Estimates for ideal, clean interfaces

According to ML-r²SCAN+rVV10, YGe3(001) (Cmcm) on a NbN(10-10) (P-6m2) substrate has a work of separation per unit area of 1.56 J m⁻².
At the ML-r²SCAN+rVV10 level, PbClF(001) (P4/nmm) on a Ba2BiSbO6(01-12) (R-3) substrate shows a work of separation per unit area of 0.52 J m⁻².